At the ML-r²SCAN+rVV10 level, MgSnSiO₅ (Pnma) shows an electron band mass of 0.41 m₀.